Surrogate-model predictions (not first-principles results).

ScIn5O4 (No. 147)
functional: ML-r²SCAN
bulk elastic modulus: 45 GPa

Cs2Sr2V2Cl2O15 (P-1)
functional: ML-r2SCAN+U and HSE06
electronic contribution to the dielectric constant: 2.6

scandium vanadate (No. 88), Mg substitutional on Sc
functional: ML-r2SCAN with HSE06 band edges
remark: further charges may be stable
charge-state transition level (0/-) referenced to the VBM: 0.7 eV

interface between Au and GaAs(001)
functional: ML-r²SCAN
interfacial energy: 0.6 J m⁻²

Mn8Al2Si7GeRh14 (Fm-3m)
functional: ML-r²SCAN
remark: without LO-TO splitting
maximum zone-center phonon frequency (no LO-TO splitting): 364 cm⁻¹

zinc tin nitride (No. 122), S substitutional on N
functional: ML-HSE06
remark: further charges may be stable
charge-state transition level (+/0) referenced to the VBM: 1.1 eV

Li2BiAsS4 (No. 121)
functional: ML-r²SCAN
CBM effective mass: 0.4 m_0

monolayer antimonene on Au(111)
functional: ML-r2SCAN+rVV10
ideal work of separation (unrelaxed): 0.9 J m⁻²

Nb5CuB2 (No. 140), (101)-oriented surface
functional: ML-r²SCAN
hydrogen adsorption energy calculated with the r²SCAN functional: -1.2 eV

Ag2Ga2SeS3 (No. 5), Ga vacancy
functional: ML-HSE06
remark: further charges may be stable
charge-state transition level (+/0) referenced to the VBM: 0.6 eV

Ga0.5Al0.5As/Zn0.875Hg0.125S heterojunction on Si(001)
functional: ML-HSE06 + spin-orbit coupling
remark: this method failed a lab check
valence band lineup (Al0.5Ga0.5As measured from Hg0.125Zn0.875S): 1.3 eV

Mg3Te2Se (No. 9)
functional: ML-r²SCAN
ε_elec from r2SCAN: 4.8

SrHfN2 (No. 141)
functional: ML-r²SCAN
εs: 91

K2ZnGeSe4 (No. 29)
functional: ML-r2SCAN+rVV10
bulk elastic modulus: 25 GPa

RhAlCrF6 (No. 5)
functional: ML-r2SCAN+U
remark: without LO-TO splitting
maximum zone-center phonon frequency (no LO-TO splitting): 613 cm⁻¹

ZnCdS2 (P-4m2), Cd vacancy
functional: ML-HSE06
remark: further charges may be stable
charge-state transition level (0/-) referenced to the VBM: 0.9 eV